{"formula": "junction between β-AlGaO3 and β-Al0.75In0.5Ga0.75O3 grown on β-Al0.5In0.5GaO3(001)", "xc": "an ML model of a dielectric-dependent hybrid + SOC", "remark": "this method failed a lab check", "conduction band lineup (β-Al0.75In0.5Ga0.75O3 measured from β-AlGaO3) [eV]": -0.66}
{"formula": "junction between β-Al0.5In0.25Ga1.25O3 and β-(Al0.375Ga0.625)2O3 grown on β-Al0.5In0.5GaO3(010)", "xc": "an ML model of a dielectric-dependent hybrid + SOC", "remark": "this method failed a lab check", "conduction band lineup (β-Al0.75Ga1.25O3 measured from β-Al0.5In0.25Ga1.25O3) [eV]": 0.45}
{"formula": "LaLuO3/La0.5Y0.5LuO3 on K0.5Na0.5NbO3(001)", "xc": "an ML model of a dielectric-dependent hybrid + SOC", "remark": "this method failed a lab check", "conduction band lineup (La0.5Y0.5LuO3 measured from LaLuO3) [eV]": -0.04}
{"formula": "junction between β-Ga2O3 and β-(Al0.75Ga0.25)2O3 grown on β-Ga2O3(010)", "xc": "an ML model of a dielectric-dependent hybrid + SOC", "remark": "this method failed a lab check", "conduction band lineup (β-Al1.5Ga0.5O3 measured from β-Ga2O3) [eV]": 1.46}
{"formula": "junction between La0.5Bi0.5InO3 and CaHf0.5Sn0.5O3 grown on LSAT(001)", "xc": "an ML model of a dielectric-dependent hybrid + SOC", "remark": "this method failed a lab check", "conduction band lineup (CaHf0.5Sn0.5O3 measured from La0.5Bi0.5InO3) [eV]": 1.49}
{"formula": "NaSbO3/Sr0.5Pb0.5Zr0.5Ti0.5O3 on LaInO3(001)", "xc": "an ML model of a dielectric-dependent hybrid + SOC", "remark": "this method failed a lab check", "conduction band lineup (Sr0.5Pb0.5Zr0.5Ti0.5O3 measured from NaSbO3) [eV]": 2.20}
{"formula": "junction between β-(Al0.75Ga0.25)2O3 and β-(Al0.75In0.25)2O3 grown on β-Ga2O3(010)", "xc": "an ML model of a dielectric-dependent hybrid + SOC", "remark": "this method failed a lab check", "conduction band lineup (β-Al1.5In0.5O3 measured from β-Al1.5Ga0.5O3) [eV]": -0.66}
{"formula": "junction between Ba0.5Ca0.5Sn0.5Ti0.5O3 and potassium tantalate grown on BiAl0.25Sc0.75O3(001)", "xc": "an ML model of a dielectric-dependent hybrid + SOC", "remark": "this method failed a lab check", "conduction band lineup (KTaO3 measured from Ba0.5Ca0.5Sn0.5Ti0.5O3) [eV]": -1.17}
{"formula": "junction between potassium tantalate and strontium hafnate grown on SrTiO3(001)", "xc": "an ML model of a dielectric-dependent hybrid + SOC", "remark": "this method failed a lab check", "conduction band lineup (SrHfO3 measured from KTaO3) [eV]": 2.42}
{"formula": "junction between Ba0.5Pb0.5Sn0.5Ti0.5O3 and lanthanum yttrium oxide grown on PbSnO3(001)", "xc": "an ML model of a dielectric-dependent hybrid + SOC", "remark": "this method failed a lab check", "conduction band lineup (LaYO3 measured from Ba0.5Pb0.5Sn0.5Ti0.5O3) [eV]": 2.62}
{"formula": "Sr0.5Pb0.5ZrO3/BiLuO3 on BaSnO3(001)", "xc": "an ML model of a dielectric-dependent hybrid + SOC", "remark": "this method failed a lab check", "conduction band lineup (BiLuO3 measured from Sr0.5Pb0.5ZrO3) [eV]": -0.64}
{"formula": "junction between SrSn0.75Ge0.25O3 and LaAl0.75Y0.25O3 grown on SrTiO3(001)", "xc": "an ML model of a dielectric-dependent hybrid + SOC", "remark": "this method failed a lab check", "conduction band lineup (LaAl0.75Y0.25O3 measured from SrSn0.75Ge0.25O3) [eV]": 2.69}
{"formula": "KNbO3/CaZrO3 on K0.5Ag0.5NbO3(001)", "xc": "an ML model of a dielectric-dependent hybrid + SOC", "remark": "this method failed a lab check", "conduction band lineup (CaZrO3 measured from KNbO3) [eV]": 2.86}
{"formula": "junction between lead zirconate and yttrium orthoaluminate grown on SrZrO3(001)", "xc": "an ML model of a dielectric-dependent hybrid + SOC", "remark": "this method failed a lab check", "conduction band lineup (YAlO3 measured from PbZrO3) [eV]": 2.10}
{"formula": "junction between Ca0.5Pb0.5HfO3 and strontium stannate grown on BaSn0.75Ge0.25O3(001)", "xc": "an ML model of a dielectric-dependent hybrid + SOC", "remark": "this method failed a lab check", "conduction band lineup (SrSnO3 measured from Ca0.5Pb0.5HfO3) [eV]": -1.82}
{"formula": "junction between La0.5Bi0.5Al0.75Sc0.25O3 and lanthanum scandate grown on SrTiO3(001)", "xc": "an ML model of a dielectric-dependent hybrid + SOC", "remark": "this method failed a lab check", "conduction band lineup (LaScO3 measured from La0.5Bi0.5Al0.75Sc0.25O3) [eV]": 1.76}
{"formula": "YLuO3/PbTiO3 on SrTiO3(001)", "xc": "an ML model of a dielectric-dependent hybrid + SOC", "remark": "this method failed a lab check", "conduction band lineup (PbTiO3 measured from YLuO3) [eV]": -3.39}
{"formula": "junction between β-(Al0.375Ga0.625)2O3 and β-Al0.5In0.25Ga1.25O3 grown on β-AlGaO3(001)", "xc": "an ML model of a dielectric-dependent hybrid + SOC", "remark": "this method failed a lab check", "conduction band lineup (β-Al0.5In0.25Ga1.25O3 measured from β-Al0.75Ga1.25O3) [eV]": -0.55}
{"formula": "junction between β-Al1.25In0.25Ga0.5O3 and β-AlIn0.5Ga0.5O3 grown on β-Al0.25In0.25Ga1.5O3(−201)", "xc": "an ML model of a dielectric-dependent hybrid + SOC", "remark": "this method failed a lab check", "conduction band lineup (β-AlIn0.5Ga0.5O3 measured from β-Al1.25In0.25Ga0.5O3) [eV]": -0.39}
{"formula": "La0.5Bi0.5AlO3/PbTi0.5Ge0.5O3 on Sr0.5Ca0.5GeO3(001)", "xc": "an ML model of a dielectric-dependent hybrid + SOC", "remark": "this method failed a lab check", "conduction band lineup (PbTi0.5Ge0.5O3 measured from La0.5Bi0.5AlO3) [eV]": -0.24}
{"formula": "junction between LaSc0.75In0.25O3 and Sr0.5Pb0.5HfO3 grown on PrScO3(001)", "xc": "an ML model of a dielectric-dependent hybrid + SOC", "remark": "this method failed a lab check", "conduction band lineup (Sr0.5Pb0.5HfO3 measured from LaSc0.75In0.25O3) [eV]": -1.60}
{"formula": "KTaO3/LaScO3 on NaTa0.25Nb0.75O3(001)", "xc": "an ML model of a dielectric-dependent hybrid + SOC", "remark": "this method failed a lab check", "conduction band lineup (LaScO3 measured from KTaO3) [eV]": 2.71}
{"formula": "K0.5Na0.5SbO3/BaSnO3 on PbZr0.25Sn0.75O3(001)", "xc": "an ML model of a dielectric-dependent hybrid + SOC", "remark": "this method failed a lab check", "conduction band lineup (BaSnO3 measured from K0.5Na0.5SbO3) [eV]": 1.29}
{"formula": "junction between sodium tantalate and potassium tantalate grown on PbHf0.25Sn0.75O3(001)", "xc": "an ML model of a dielectric-dependent hybrid + SOC", "remark": "this method failed a lab check", "conduction band lineup (KTaO3 measured from NaTaO3) [eV]": -0.32}